| formula | symmetry | theory | result |
|---|---|---|---|
| tetragonal Ga₂CS | #115 | ML-DFT (r2SCAN) | largest longitudinal piezoelectric voltage constant 13 mV m/N |
| monoclinic BaScAs₂O₈ | #12 | ML-r²SCAN+U | Poisson's ratio σ 0.27 |